ML estimates

ML-r2SCAN gives ZrMoGa3 (space group Pc) an energy of formation of -0.40 eV per atom.
ML-r2SCAN gives a V_Mg^× center in CeMg2 (space group P63/mmc) (Mg-rich) a defect formation energy of 1.33 eV.
ML-r2SCAN+U gives Ni2AsO3(PO4) (space group Cm) (absolute temperature 300 K) an isotopically pure lattice thermal conductivity of 3.6 W/(m K).
ML-r2SCAN gives Ca2Ni2AgPt4Au (space group C2/c) a bulk modulus of 138 GPa.
ML-r2SCAN+rVV10 predicts that amorphous Al0.64Si0.25La0.11O1.625 (remark: a learned potential made the glass) has a formation energy of -3.22 eV/atom.
ML-r2SCAN predicts that Y9Sn3Bi12PAu10 (space group I4/mmm) has a resistivity at 300 K of 48 μΩ cm.
ML-optB86b-vdW predicts that antifluorite sodium telluride has an estimated band gap of 2.07 eV.
ML-r2SCAN+rVV10 with HSE06 band edges predicts that the cubic ZnGa2O4(111)/cubic Si(110) heterojunction, fit 3 has a valence offset (film less substrate) of -3.30 eV.
ML-r2SCAN+rVV10 gives Ge2SiSe6 (space group C2/c) (absolute temperature 300 K) an isotopically pure lattice thermal conductivity of 1.00 W/(m K).
ML-r2SCAN+rVV10 with HSE06 band edges predicts that the monoclinic Ga4GeO8(20-1)/trigonal Mg3Sb2(0001) heterojunction, fit 2 has a valence offset (film less substrate) of -4.45 eV.
ML-r2SCAN+rVV10 gives bilayer Nb3Cl8 (remark: this method failed a lab check) a work of separation of 0.232 J/m².
ML-r2SCAN+rVV10 predicts that hexagonal CdSe(0001)A/cubic ZrO2(111) (remark: this method failed a lab check) has a work of separation of 0.52 J/m².
ML-r2SCAN with HSE06 band edges predicts that a Mg_Zr center in MgZrV2O8 (space group I-4m2) (Δμ at the growth limit of lowest defect ΔH_f) (remark: further charges may be stable) has a formation energy with Fermi level in mid gap of 2.66 eV.
ML-r2SCAN+rVV10 with HSE06 band edges predicts that Pb on Bi's site in Ba2BiInSe5 (space group Cmc21) (remark: further charges may be stable) has a transition level above valence band (0/-1) of 0.42 eV.
ML-r2SCAN+rVV10 predicts that Na3CaMg2Bi2O (space group Immm) has an estimated band gap of 0.00 eV.
ML-r2SCAN gives Ag5Si (space group R32) an estimated band gap of 0.00 eV.
ML-r2SCAN gives LiScMo2O8 (space group P-3m1) an electronic permittivity of 3.39.
ML-r2SCAN predicts that Co2CuSi2 (space group P4/mbm) has an energy of formation of -0.23 eV per atom.
ML-HSE06 gives a (100)-oriented surface of NaCaAsO4 (space group Pnma) (from the bulk band edges) an ionization potential of 6.12 eV.
ML-HSE06 gives LaGePbF7 (space group Pnma) an electronic permittivity of 2.85.
ML-r2SCAN gives CaMg4In5 (space group P4/mmm) an energy of formation of -0.23 eV per atom.
ML-r2SCAN predicts that Y4Pt3Au10 (space group Cmce) has an energy of formation of -0.77 eV per atom.
ML-r2SCAN+D4 predicts that Ce2PI2 (space group P-3m1) has a bulk modulus of 22.1 GPa.
ML-r2SCAN+rVV10 gives the Re(0001)/Ti-terminated Ti2AlN(0001) interface (remark: this method failed a lab check) a work of separation of 5.72 J/m².
ML-r2SCAN predicts that a (20-1)-oriented surface of ordered Hf0.5Ti0.5Ta2O4N2 (space group P21) has a surface energy of 1.42 J/m².
ML-r2SCAN+rVV10 with HSE06 band edges gives ML antimonene in contact with Cr(110) (remark: this method failed a lab check) an electron barrier of 0.82 eV.
ML-r2SCAN+rVV10 predicts that InGaSiTe (space group Pmma) has a bulk modulus of 50.1 GPa.
ML-r2SCAN gives BaNb4O11 (space group P6322) (absolute temperature 300 K) an isotopically pure lattice thermal conductivity of 1.71 W/(m K).
ML-r2SCAN+rVV10 predicts that ML PdS2 in contact with Bi(01-12) has a unrelaxed work of separation of 0.37 J/m².
ML-HSE06 gives a (111)-oriented surface of ordered KGa0.5Al0.5Se2 (space group C2/c) (from the bulk band edges) an ionization potential of 5.11 eV.
ML-r2SCAN gives a (001)-oriented surface of TaV5Ga6 (space group P2/m) a surface energy of 1.57 J/m².
ML-r2SCAN+rVV10 predicts that a (211)-oriented surface of Sc3PbO (space group Pm-3m) has a work function of 3.37 eV.